Machine-learning estimates for materials that may not exist (not simulated directly).

- Ag2CdGeS4 (space group I-4): ML-HSE06 static dielectric constant ε$_0$ 8.7
- BaYPuO$_6$ (space group P$\bar{3}$1c, #163): ML-r²SCAN+U and HSE06 static dielectric constant ε$_0$ 13.8
- Na$_2$Ac$_2$ZnSi$_3$O$_{12}$ (space group P6$_3$/mmc, #194): ML-HSE06 static dielectric constant ε$_0$ 11.2
- CsGaSb2 (space group #33): ML-r2SCAN static dielectric constant ε$_0$ 13.7
- Ca$_3$GeS$_4$ (space group Pm, #6): ML-r²SCAN and r²SCAN+rVV10 static dielectric constant ε$_0$ 20.8
- Sr$_2$Ca$_3$O$_5$ (space group P2$_1$/c, #14): ML-r2SCAN static dielectric constant ε$_0$ 15.7
- Ag$_3$Bi$_3$TiSe$_8$ (space group R$\bar{3}$m, #166): ML-r²SCAN and r²SCAN+rVV10 static dielectric constant ε$_0$ 110
- Sc5PaPd6S16 (space group #40): ML-r2SCAN static dielectric constant ε$_0$ 19.3